Machine-learning estimates, not calculations

According to estimated r2SCAN+rVV10, orthorhombic Pd2B(101) covered by tetragonal Zr3Te(110) has a W_sep of 4.28 J/m2.